At the ML-r2SCAN+rVV10 level, amorphous ZnO–SiO₂–Ga₂O₃–WO₃ (32.6 mol% ZnO, 31.5 mol% SiO₂, 12.4 mol% Ga₂O₃, 23.6 mol% WO₃) (remark: a learned potential made the glass) shows an E of 58 GPa. At the ML-r2SCAN+rVV10 level, amorphous SiO₂-HfO₂ (molar ratio 90:10) (remark: a learned potential made the glass) shows an E of 69 GPa.